ML estimates for possibly hypothetical materials.

When InP/AlAs0.5625Sb0.4375 on InP(001) is calculated with ML-HSE06 with spin–orbit coupling (remark: this method failed a lab check), the barrier height for electrons going from InP to AlAs0.5625Sb0.4375 is 0.57 eV. We ran ML-HSE06 with spin–orbit coupling on Si/GaAs0.25P0.75 on Ge(001) (remark: this method failed a lab check) and found that its barrier height for electrons going from Si to GaAs0.25P0.75 is 0.74 eV. We ran ML-HSE06 with spin–orbit coupling on the junction between Zn0.75Mg0.25S0.5Se0.5 and AlAs, strained to In0.3Ga0.7As (001) (remark: this method failed a lab check) and found that its barrier height for electrons going from Zn0.75Mg0.25S0.5Se0.5 to AlAs is 0.08 eV. When the junction between Ge0.96875Si0.03125 and Sn0.125Si0.875, strained to GaAs (001) is calculated with ML-HSE06 with spin–orbit coupling (remark: this method failed a lab check), the barrier height for electrons going from Si0.03125Ge0.96875 to Si0.875Sn0.125 is -0.43 eV. When AlN/In0.125Al0.375Ga0.5N on ZnO(0001) is calculated with ML-HSE06 with spin–orbit coupling (remark: this method failed a lab check), the barrier height for electrons going from AlN to In0.125Al0.375Ga0.5N is -1.23 eV. When the junction between Al0.9375In0.0625As and Ge0.40625Si0.59375, strained to Si0.5Ge0.5 (001) is calculated with ML-HSE06 with spin–orbit coupling (remark: this method failed a lab check), the barrier height for electrons going from In0.0625Al0.9375As to Si0.59375Ge0.40625 is -0.14 eV. When AlAs0.3125Sb0.6875/In0.5625Al0.1875Ga0.25As on In0.25Ga0.75As(001) is calculated with ML-HSE06 with spin–orbit coupling (remark: this method failed a lab check), the barrier height for electrons going from AlAs0.3125Sb0.6875 to In0.5625Al0.1875Ga0.25As is -0.50 eV. When the junction between AlP0.25As0.75 and In0.125Al0.875As0.875P0.125, strained to GaAs (001) is calculated with ML-HSE06 with spin–orbit coupling (remark: this method failed a lab check), the barrier height for electrons going from AlAs0.75P0.25 to In0.125Al0.875As0.875P0.125 is 0.13 eV. When the junction between In0.4375Ga0.5625As0.75P0.25 and Ga0.5In0.5As, strained to GaAs (001) is calculated with ML-HSE06 with spin–orbit coupling (remark: this method failed a lab check), the barrier height for electrons going from In0.4375Ga0.5625As0.75P0.25 to In0.5Ga0.5As is -0.15 eV. When In0.625Al0.1875Ga0.1875As/GaAs on GaAs(001) is calculated with ML-HSE06 with spin–orbit coupling (remark: this method failed a lab check), the barrier height for electrons going from In0.625Al0.1875Ga0.1875As to GaAs is 0.27 eV. We ran ML-HSE06 with spin–orbit coupling on the junction between MgSe and Ga0.0625Al0.9375As0.3125P0.6875, strained to In0.25Al0.75As (001) (remark: this method failed a lab check) and found that its barrier height for electrons going from MgSe to Ga0.0625Al0.9375As0.3125P0.6875 is -0.51 eV. When the junction between Si0.15625Ge0.71875Sn0.125 and GaP0.125As0.875, strained to Si0.5Ge0.5 (110) is calculated with ML-HSE06 with spin–orbit coupling (remark: this method failed a lab check), the barrier height for electrons going from Si0.15625Ge0.71875Sn0.125 to GaAs0.875P0.125 is 0.38 eV. We ran ML-HSE06 with spin–orbit coupling on the junction between Ge0.90625Si0.09375 and In0.5Ga0.5As0.3125P0.6875, strained to GaAs (001) (remark: this method failed a lab check) and found that its barrier height for electrons going from Si0.09375Ge0.90625 to In0.5Ga0.5As0.3125P0.6875 is 0.02 eV. We ran ML-HSE06 with spin–orbit coupling on the junction between In0.125Al0.875As0.5625P0.4375 and GaAs, strained to GaAs (001) (remark: this method failed a lab check) and found that its barrier height for electrons going from In0.125Al0.875As0.5625P0.4375 to GaAs is -0.01 eV. When the junction between GaSb0.3125As0.6875 and InP0.625As0.375, strained to InP (001) is calculated with ML-HSE06 with spin–orbit coupling (remark: this method failed a lab check), the barrier height for electrons going from GaAs0.6875Sb0.3125 to InAs0.375P0.625 is -0.18 eV. When the junction between Si and Si0.125Ge0.78125Sn0.09375, strained to Si0.25Ge0.75 (001) is calculated with ML-HSE06 with spin–orbit coupling (remark: this method failed a lab check), the barrier height for electrons going from Si to Si0.125Ge0.78125Sn0.09375 is 0.70 eV.